To the reader: each result here is what a machine-learned model estimates the named functional would give, not a calculation or measurement. Some random noise has been added.

The short answer is that the ML-estimated r2SCAN meta-GGA interfacial dopant segregation energy for the Pt2Sn3/Si(100) interface with Sn occupying one Si site (remark: an idealized interface) is -0.9 eV.
Method: ML-estimated r2SCAN meta-GGA; property: interfacial dopant segregation energy; structure: As occupying one Si site in the interfacial region of amorphous Ti0.8B0.2O1.63N0.18/SiGe(100) (remark: an idealized interface; a learned potential made the glass); value: -0.72 eV.
Entry for an extra Ag atom between lattice sites located at the Ge(100)/TiPt3 boundary (remark: an idealized interface): ML-estimated r2SCAN meta-GGA segregation energy (final minus initial energy as the dopant leaves the semiconductor interior for the best interface site) = -1.6 eV.
In ML-estimated r2SCAN meta-GGA, the dopant segregation energy (positive if the dopant prefers the semiconductor interior to every interface site) associated with a single Ni interstitial at the interface that Si(100) forms with La (remark: an idealized interface) is about -1.12 eV.
The minimum segregation energy (interface minus semiconductor interior, at the most favourable site) for one Au atom in an interstitial position at the junction of CuZn (relaxed from COD 9008814) and Si(111) (remark: an idealized interface), according to ML-estimated r2SCAN meta-GGA, is about -2.0 eV.
